Estimates, from a fitted model

ML-estimated fundamental band gap [electron volts]:
Na1.8Rb0.2KSb: 1.13
KFeI4: 2.34
Cu2CdBaSe4: 1.28
Li2ZnSnO4: 4.00
La0.6Ga0.4N0.94: 2.38
Bi2Si0.58Ge0.42O5: 3.55
Rb3Li4AlSe2S3: 3.65
Li2Zr0.35Ti0.65O3 (C2/c): 3.85
Y2ZnTe4: 0.97
AgScSe0.3Te0.7S (I212121): 1.26
Tl2Sn(SiSe3)2: 1.77
HMg1.8Ni0.2ErCl2O3: 4.25
Ag2GeAu1.95Cu0.05S4: 1.96
LaHoTe3: 0.74
Cu1.6Zn1.25Sn0.9506Si0.0294Se4: 1.11
Ag7.84Tl0.16GeS6: 1.24
KGdTa2Ag14S14: 1.71
CeS2O6F3: 4.45
ZnO0.9S0.1: 2.93
Ba3Co9.5Cr0.5O17: 1.07
K5NaCe2Se0.2S5.8O24 (C2/m): 3.63
NaCl0.96F0.04: 8.39
Li2Cd(GeSe3)2: 2.31
La3AgGeS7: 2.61
Sb2Se0.9S2.1: 1.41
Pr0.25Y1.75CdS4: 2.54
LiTi2BiO6: 3.31
P2Se4.85S0.15: 2.16
NaNi2Ag3S5: 0.71
Zn3CrAs4 (Pmn21, #31): 0.68
CuSbPbS2.2Se0.8: 1.11
BaMgBiCl (P4/nmm, #129): 0.96